However they are worded, all statements below give machine-learned estimates of the named method's results, not calculations or measurements. Some random noise has been added.

Evaluating the dopant segregation energy (best interface site relative to the semiconductor interior, negative if the interface is preferred) for an interface between Ti2Pd (relaxed from COD 1522585) and Ge (111) containing the niobium interstitial (remark: an idealized interface) with ML-estimated r2SCAN gives about -2.77 eV.
For the segregation energy (negative when the best interface site is more stable than a site inside the semiconductor) for an interstitial boron atom at the a-Zr0.9Y0.1O1.95/Si (100) interface (remark: an idealized interface; a learned potential made the glass), the ML-estimated r2SCAN value is -2.7 eV.
Next is sulfur at a site normally held by Si located at the Si (111)/PdGa boundary (remark: an idealized interface), where ML-estimated r2SCAN puts the bulk-to-interface transfer energy (dopant energy at the best interface site minus that in the semiconductor) at -2.34 eV.
Property: segregation energy (dopant energy at the best interface site minus that inside the semiconductor); system: an interface between NbGe2 and Si (110) containing the S_Si substitutional defect (remark: an idealized interface); ML-estimated r2SCAN value: -2.28 eV.
ML-estimated r2SCAN puts the segregation energy per dopant atom for the phosphorus-on-Si substitution placed at the RuO2-on-SiGe (110) interface (remark: an idealized interface) at -1.2 eV.
The ML-estimated r2SCAN dopant segregation energy for the germanium-on-Si substitution at the plane of contact between LaSn3 (relaxed from COD 5910073) and Si (100) (remark: an idealized interface) is -0.5 eV.
